Surrogate-model predictions

Sr(001) on Ca-ended CaTiO3(010) (orthorhombic perovskite structure) / ML-estimated r2SCAN+rVV10 (remark: this method failed a lab check: a work of adhesion's change between two substrates) / interfacial work of separation: 0.7 J/m²
BaHBr(001)/Rb2O(100) interface / ML-estimated r2SCAN+rVV10 / interfacial work of separation: 0.2 J/m²
Ag(110)/Hf3Ge2(110) interface / ML-estimated r2SCAN+rVV10 / interfacial work of separation: 2.8 J/m²
SrO(100)/CdCN2(11-20) interface / ML-estimated r2SCAN+rVV10 / interfacial work of separation: 0.6 J/m²
Au(110)/V3Ge(110) interface / ML-estimated r2SCAN+rVV10 / interfacial work of separation: 4.2 J/m²
LaSF(001)/WO3(001) interface / ML-estimated r2SCAN+rVV10 / interfacial work of separation: 0.3 J/m²
Pm-3m LaMg(110) on R-3 Y6WO12(11-20) / ML-estimated r2SCAN+rVV10 (remark: this method failed a lab check: work of separation) / interfacial work of separation: 1.4 J/m²
Ge(111)/TiS3(001) interface / ML-estimated r2SCAN+rVV10 / interfacial work of separation: 0.7 J/m²
VRh3(100)/ThTe(110) interface / ML-estimated r2SCAN+rVV10 / interfacial work of separation: 3.3 J/m²
YB4(001)/SrCaSn(100) interface / ML-estimated r2SCAN+rVV10 (remark: this method failed a lab check: work of separation) / interfacial work of separation: 2.6 J/m²
Zr(10-10)/YOF(0001) interface / ML-estimated r2SCAN+rVV10 (remark: this method failed a lab check: work of separation) / interfacial work of separation: 1 J/m²
V(100)/Pt(111) interface / ML-estimated r2SCAN+rVV10 / interfacial work of separation: 5.6 J/m²
Mo2C(010)/MgH2(110) interface / ML-estimated r2SCAN+rVV10 (remark: this method failed a lab check: work of separation) / interfacial work of separation: 2.4 J/m²
TaSb2(001)/V(111) interface / ML-estimated r2SCAN+rVV10 / interfacial work of separation: 3.9 J/m²
Fm-3m YSe(100) on Fm-3m ScSe(100) / ML-estimated r2SCAN+rVV10 / interfacial work of separation: 0.5 J/m²
HoTe(100)/cubic HfO2(111) interface / ML-estimated r2SCAN+rVV10 (remark: this method failed a lab check: work of separation) / interfacial work of separation: 0.8 J/m²
Cd(0001) on a spinel-type MgGa2O4(001) substrate / ML-estimated r2SCAN+rVV10 (remark: this method failed a lab check: a work of adhesion's change between two substrates) / interfacial work of separation: 0.5 J/m²
AuSn(10-10)/LaS(100) interface / ML-estimated r2SCAN+rVV10 / interfacial work of separation: 1.4 J/m²
Au(111) on a matlockite-type LaOBr(001) substrate / ML-estimated r2SCAN+rVV10 (remark: this method failed a lab check: a work of adhesion's change between two substrates) / interfacial work of separation: 0.4 J/m²
TbMg(111)/K2O(111) interface / ML-estimated r2SCAN+rVV10 (remark: this method failed a lab check: work of separation) / interfacial work of separation: 1 J/m²
MgCu2(100)/Pt2Si(101) interface / ML-estimated r2SCAN+rVV10 / interfacial work of separation: 2.8 J/m²
Mo2N(101)/rock-salt NbN(100) interface / ML-estimated r2SCAN+rVV10 / interfacial work of separation: 3.7 J/m²
Ba(110) on an antifluorite-type Na2O(110) substrate / ML-estimated r2SCAN+rVV10 (remark: this method failed a lab check: a work of adhesion's change between two substrates) / interfacial work of separation: 0.8 J/m²
SnSe(111) (Cmcm)/RbHoO2(0001) interface / ML-estimated r2SCAN+rVV10 / interfacial work of separation: 0.3 J/m²
P6/mmm YSi2(10-10) on Pbcn FeAl3Si2(110) / ML-estimated r2SCAN+rVV10 / interfacial work of separation: 1.9 J/m²
CoGa3(111)/Sb2Te3(0001) interface / ML-estimated r2SCAN+rVV10 (remark: this method failed a lab check: work of separation) / interfacial work of separation: 0.7 J/m²
V3S(100)/LaSb(100) interface / ML-estimated r2SCAN+rVV10 / interfacial work of separation: 2.2 J/m²
ZrSi(010)/NbTe4(110) interface / ML-estimated r2SCAN+rVV10 / interfacial work of separation: 0.9 J/m²
Li(110) on an orthorhombic perovskite-type YAlO3(100) substrate / ML-estimated r2SCAN+rVV10 (remark: this method failed a lab check: a work of adhesion's change between two substrates) / interfacial work of separation: 1.3 J/m²
Cmcm Pd3Te2(110) on I4/m Ti4O5(101) / ML-estimated r2SCAN+rVV10 / interfacial work of separation: 3.1 J/m²
LaNi2(110)/WN(10-10) interface / ML-estimated r2SCAN+rVV10 / interfacial work of separation: 2.9 J/m²
Ir2Si(010)/SrO(100) interface / ML-estimated r2SCAN+rVV10 (remark: this method failed a lab check: work of separation) / interfacial work of separation: 1.2 J/m²